| formula | space group | case | method | result |
|---|---|---|---|---|
| La$_{2}$Au$_{5}$Ga$_{3}$ | Ibam | (1 0 1) surface | ML-BEEF-vdW, on RPBE's structures | adsorption energy of H by BEEF-vdW -0.08 eV |
| Cu$_{2}$NbO$_{4}$F | Pnnm | - | ML-r2SCAN | electronic permittivity 5.12 |